Surrogate-model predictions

Compound & Symmetry & Case & Theory & Remark & ε(+/0) − E$_{v}$ [eV] \\
\hline
ordered Hf$_{0.5}$Zr$_{0.5}$O$_{2}$ & No. 7 & complex formed by silicon incorporated on the hafnium sublattice and the fluorine interstitial, an ordered alloy & surrogate HSE & shallow levels aren't counted & 0.86 \\